formula  functional  remark  formation energy [eV/atom]
YTaPbOxNy glass (Y:Ta:Pb = 51:37:12, O:N = 80:20)  ML-r2SCAN+rVV10  a learned potential made the glass  -3.00